Estimates, from a fitted model

Columns: ML-estimated band gap [eV]; ML-estimated maximum zone-centre phonon frequency [cm^-1]; ML-estimated Debye temperature [kelvin]
Ga4SnSe5.6S1.4 (Pc, no. 7): 2.6 347 220
BiSCl0.95Br0.05 (Pnma): 1.9 310 165
LaMoN3: 1.1 845 432
HgSbSe2I: 1.7 228 135
La(AlS2)2: 3.3 491 329
TaSnS3.97O0.03: 1.1 434 230
Ba3Li4Mo4O17: 4.1 909 316
Tl2Zn3S4: 2.5 350 212